## amorphous Ge30Se44S26
ML-r2SCAN+D3 results
remark: a learned potential made the glass
formation energy: -0.19 eV/atom

## amorphous Si18.5Y9.1Al8.7O63.7
ML-r2SCAN results
remark: a learned potential made the glass
formation energy: -3.19 eV/atom

## amorphous Si15.7Sc14.2Al4.7Ti1.8O63.5
ML-r2SCAN results
remark: a learned potential made the glass
formation energy: -3.24 eV/atom

## amorphous GeAsTeSe (atomic ratio Ge:As:Te:Se = 11:13:53:23)
ML-r2SCAN+D3 results
remark: a learned potential made the glass
formation energy: 0.04 eV/atom